ordered Ba0.5Ca0.5O2 in C2/m was studied in ML-r2SCAN, where its single-crystal elastic constant C13 equals 50 GPa. Within ML-r²SCAN+rVV10, Sr2RuVSi2 in P-4m2 is found to have a single-crystal elastic constant C13 of 19 GPa. Si3Te4 in R-3m was studied in ML-r²SCAN+rVV10, where its single-crystal elastic constant C13 equals 21 GPa. Tc4CrMn3 in P4/mmm was studied in ML-r2SCAN, where its single-crystal elastic constant C13 equals 130 GPa. Within ML-r2SCAN, Nb4InC2As in P-6m2 is found to have a single-crystal elastic constant C13 of 136 GPa. Within ML-r²SCAN+rVV10, ZnAl2S3Se in P1 is found to have a single-crystal elastic constant C13 of 36 GPa. Y8InSe4S3 in R-3m was studied in ML-r2SCAN, where its single-crystal elastic constant C13 equals 59 GPa. Within ML-r2SCAN, As3CoAlS7 in P63 is found to have a single-crystal elastic constant C13 of 13 GPa. Within ML-r2SCAN, Pd2Bi2Au in C2/m is found to have a single-crystal elastic constant C13 of 77 GPa. HfNiAu in I4/mmm was studied in ML-r2SCAN, where its single-crystal elastic constant C13 equals 127 GPa. ordered Hf0.3Zr0.55Ti0.15Sb0.3As0.7 in P3m1 was studied in ML-r2SCAN, where its single-crystal elastic constant C13 equals 74 GPa. Within ML-r2SCAN, InAg2IrPt12 in C222 is found to have a single-crystal elastic constant C13 of 191 GPa. CuAg2Si6 in Immm was studied in ML-r2SCAN, where its single-crystal elastic constant C13 equals 70 GPa. Within ML-r2SCAN, Ca6ScCu2Sb10 in P-6m2 is found to have a single-crystal elastic constant C13 of 28 GPa. Within ML-r²SCAN+rVV10, LaTi3Sb6Te6 in C2/m is found to have a single-crystal elastic constant C13 of 32 GPa. AcMgNbS4 in Imma was studied in ML-r2SCAN, where its single-crystal elastic constant C13 equals 55 GPa. Within ML-r2SCAN, Sc3Ru in P-3m1 is found to have a single-crystal elastic constant C13 of 55 GPa. Within ML-r²SCAN+U, Cr13O21F5 in C2/m is found to have a single-crystal elastic constant C13 of 122 GPa. Within ML-r2SCAN, Sc6Ge2PSe3 in P-31m is found to have a single-crystal elastic constant C13 of 50 GPa. Within ML-r²SCAN+U, Ti2Ir2O7 in C2/c is found to have a single-crystal elastic constant C13 of 163 GPa. Within ML-r2SCAN, Sc4AgFe3 in P4/mmm is found to have a single-crystal elastic constant C13 of 57 GPa. Within ML-r2SCAN, Hf2ScZr3N6 in C2/m is found to have a single-crystal elastic constant C13 of 163 GPa. Ba2AuRh2 in Immm was studied in ML-r2SCAN, where its single-crystal elastic constant C13 equals 42 GPa. Within ML-r2SCAN, SrMg2Zn2Ga2 in R-3m is found to have a single-crystal elastic constant C13 of 19 GPa. Na2Sr3HfAl4O12 in Cc was studied in ML-r2SCAN, where its single-crystal elastic constant C13 equals 61 GPa. Sc2PtCu in P4/mmm was studied in ML-r2SCAN, where its single-crystal elastic constant C13 equals 96 GPa. C11H16NO5As in P21 was studied in ML-r²SCAN+rVV10, where its single-crystal elastic constant C13 equals 10 GPa. Within ML-r2SCAN, Sr2BiAl3O8 in R3m is found to have a single-crystal elastic constant C13 of 55 GPa. Ba3CaPdO6 in R-3c was studied in ML-r2SCAN, where its single-crystal elastic constant C13 equals 58 GPa. Within ML-r²SCAN+rVV10, Sc2AgBi2I13 in P212121 is found to have a single-crystal elastic constant C13 of 7 GPa. HfThTa2N4 in P2/c was studied in ML-r2SCAN, where its single-crystal elastic constant C13 equals 182 GPa. MgZnCdCuSe2S2 in P2/m was studied in ML-r2SCAN, where its single-crystal elastic constant C13 equals 46 GPa.